{"formula": "LaAlO3", "sg": "#167", "case": "Mg dopant on a La site", "xc": "ML-PBE0", "remark": "further charges may be stable", "transition level above valence band (0/-1) [eV]": 0.75}
{"formula": "RaNi", "sg": "#62", "case": "(210) facet", "xc": "ML-r2SCAN", "surface energy [J/m²]": 0.40}
{"formula": "HfTiO4", "sg": "#2", "case": "Al dopant on a Ti site", "xc": "ML-r2SCAN with HSE06 band edges", "remark": "further charges may be stable", "transition level above valence band (+1/0) [eV]": 0.99}
{"formula": "W3Ni3BP2", "sg": "P-62m", "xc": "ML-r2SCAN", "plasma frequency [eV]": 2.88}
{"formula": "MgSc2Cu2Rh", "sg": "#12", "xc": "ML-r2SCAN", "formation energy [eV per atom]": -0.42}
{"formula": "Ra3SrTi4O12", "sg": "#107", "case": "V_Ra migration, ion charge: 2, path: the easiest", "xc": "ML-HSE06 on a learned potential's paths", "migration barrier [eV]": 4.19}
{"formula": "Y2Au contact on AlSb(110)", "xc": "ML-r2SCAN with HSE06 band edges", "remark": "this method failed a lab check", "electron barrier [eV]": 0.65}
{"formula": "Zr2RuPd2", "sg": "#139", "case": "(001) facet", "xc": "ML-r2SCAN", "work function [eV]": 4.57}
{"formula": "LaCuTeS", "sg": "P21/c", "xc": "ML-r2SCAN", "hole mass [m_e]": 0.50}
{"formula": "crystalline HfTi in contact with a-HfO2, with 2 interfacial O atoms per nm²", "xc": "ML-r2SCAN", "remark": "a learned potential made the glass", "unrelaxed work of separation [J/m²]": 4.06}
{"formula": "amorphous Zr63W37 oxide", "xc": "ML-r2SCAN+rVV10", "remark": "a learned potential made the glass", "formation energy [eV/atom]": -3.03}
{"formula": "Ge6Te3Pd2Se4S3", "sg": "#160", "xc": "ML-r2SCAN, averaged at 300 K, over all directions", "mean hole mass [mₑ]": 0.79}
{"formula": "Pa9In3SO26", "sg": "#63", "xc": "ML-r2SCAN+rVV10, quasi-harmonic to first order", "mean linear thermal expansion at 300 K by r2SCAN [10⁻⁶/K]": 6.7}
{"formula": "SrHfS3", "sg": "#11", "xc": "ML-r2SCAN", "hole mass [m_e]": 0.81}
{"formula": "HoAu3Al7", "sg": "#167", "case": "(11-23) facet", "xc": "ML-r2SCAN", "adsorption energy of Cl by r2SCAN [eV]": -2.08}
{"formula": "Bi3Te2Cl10", "sg": "#2", "case": "(1-10) facet, from the bulk band edges", "xc": "ML-HSE06", "ionization potential [eV]": 7.26}